Estimates, from a fitted model

Columns: ML-estimated elastic constant C13 [GPa]; ML-estimated bulk modulus [GPa]; ML-estimated thermal conductivity k [W/(cm K)]; ML-estimated average volume per atom [Å³]; ML-estimated melting point [K]
MgMn3, 30.7, 79, 0.103, 14.7, 1328
Zr0.96Hf0.04, 67, 93, 0.192, 23, 1934
CsO3, 7.1, 15.9, 0.0085, 21, 573
KAs3, 9.8, 14.2, 0.0154, 30, 730
F2, 2.73, 4.01, 0.0233, 15.2, 78.0
InZn2, 48.2, 63, 0.88, 18.4, 575
ReCoCs3H3O6, 22.1, 30.9, 0.0087, 16.6, 859
KSb0.18N2.82, 12.1, 18.8, 0.0161, 17.3, 649
Ga0.63Sc0.37N, 121, 167, 0.141, 12.1, 2075
Co2SO6, 77, 77, 0.055, 11.4, 1097